Surrogate-model predictions for real and hypothetical materials.

When YSi$_{3}$Ag$_{25}$Se$_{19}$S (space group No. 156) is calculated with ML-r2SCAN meta-GGA, the largest electromechanical coupling k_t² is 1.98 %.